formula & symmetry & functional & specific surface energy [J m⁻²] \\
\hline
Zr$_3$C$_2$Bi(0001) surface & P6$_3$/mmc, #194 & ML-r²SCAN & 1.0 \\
Tm$_{11}$Rh$_4$In$_9$(111) surface & Cmmm, #65 & ML-r²SCAN & 1.3 \\
NaAsTeO$_6$(0001) surface & P-31c, #163 & ML-r²SCAN & 0.4 \\
KBeSb(0001) surface & P6$_3$/mmc, #194 & ML-r²SCAN & 0.5 \\